Surrogate-model predictions

Compound, Symmetry, System, Method, Remark, Result
HfZrO4, Pc, "W_Hf-C_i pair, an ordered alloy", ML-estimated HSE06, shallow levels aren't counted, thermodynamic charge transition level (0/-1) from the valence band 3.76 eV
zinc-blende ZnS, -, Mn at a site normally held by Zn adjacent to a single Hf atom replacing Zn, ML-estimated HSE06, -, binding energy of the pair in charge state +1 0.88 eV
cubic Sc2O3, -, nearest-neighbor pair of a Fe_Sc substitution and beryllium substituting for scandium, ML-estimated HSE06, shallow levels aren't counted, transition level above valence band (-2/-3) 5.56 eV
bixbyite In2O3, -, "Be replacing an In atom paired with an extra, interstitial F atom", ML-HSE06, -, pair binding energy for a Fermi level at mid-gap 0.5 eV
Y3Al5O12, -, "Cr in interstitial configuration in the +2 charge state, garnet", estimated r2SCAN, -, long-range migration barrier 0.83 eV
LiTaO3, -, "interstitial Ag with charge 0, rhombohedral", ML-r2SCAN, -, hopping barrier for long-range diffusion 1.07 eV
InGaZnO4, P2/m, "Na substituting for Ga immediately neighbouring a single Ge atom replacing In, an ordered alloy", ML-predicted HSE06, shallow levels aren't counted, transition level above valence band (+1/0) 0.51 eV
germanium, -, "diffusion of Ge-site vanadium via Ge vacancies, net charge 0", ML-HSE06 hybrid DFT, -, migration barrier 1.28 eV